Cu2 Ni1 Pd3 (space group R-3m), (0001) face by ML-r²SCAN → surface formation energy 1.43 J/m^2
Ba1 Mg4 S5 (space group C2/m), (1 0 -1) face by ML-r2SCAN+rVV10 → surface formation energy 0.49 J/m^2
La2 Ni1 Si1 (space group Amm2) by ML-r²SCAN → plasma energy 2.29 eV
Co2 Ir1 P3 Se3 (space group P2<sub>1</sub>/c), F<sub>Se</sub>, Δμ at the growth limit of lowest defect ΔH<sub>f</sub> by ML-r2SCAN with HSE06 band edges (remark: further charges may be stable) → midgap formation energy 2.00 eV
Ni3Mo on amorphous SiO2 by ML-r²SCAN (remark: a learned potential made the glass; this method failed a lab check) → effective gate work function φ<sub>m</sub>,eff 4.36 eV
Al1 Nb6 Rh1 (space group Pm-3) by ML-r²SCAN → heat of formation -0.28 eV atom⁻¹
CoSn<sub>2</sub>(101) deposited on rhombohedral Ga<sub>2</sub>O<sub>3</sub>(0001) by ML-r2SCAN+rVV10 with HSE06 band edges (remark: this method failed a lab check) → electron Schottky barrier 1.43 eV
single-layer InSe in contact with HfN(100) by ML-r2SCAN+rVV10 with HSE06 band edges (remark: this method failed a lab check) → electron Schottky barrier 0.43 eV
B1 Cu1 Sr1 Zn5 (space group Imm2) by ML-r²SCAN → rigidity modulus 35.2 GPa
Y2CBr2 (space group R-3m) by ML-r2SCAN+rVV10 → bulk modulus B 39.9 GPa
Ag4 Ce1 Pu1 Rb4 Se8 (space group P-1) by ML-r2SCAN+rVV10 → valence-band hole effective mass 1.68 m0
KLuS<sub>2</sub>(10-14)/SrF<sub>2</sub>(111) interface by ML-r2SCAN+rVV10 with HSE06 band edges → VBO (film relative to the substrate) 4.71 eV
LaRh(001)/AlInP<sub>2</sub>(001) [zincblende (100)] junction by ML-r2SCAN+rVV10 (remark: this method failed a lab check) → work of separation 2.17 J/m^2
ordered Mg<sub>0.5</sub>Zn<sub>0.5</sub>Te (space group P-4m2), T = 300 K by ML-r2SCAN+rVV10 → phonon thermal conductivity of the isotopically pure crystal 12.4 W m⁻¹ K⁻¹
Ag23CoSnSb7O32 (space group C2), (110) surface by ML-r²SCAN → surface formation energy 0.77 J/m^2
trigonal GeO<sub>2</sub>(10-11)/Ni<sub>2</sub>In<sub>3</sub>(10-10) junction by ML-r2SCAN+rVV10 (remark: this method failed a lab check) → work of separation 1.77 J/m^2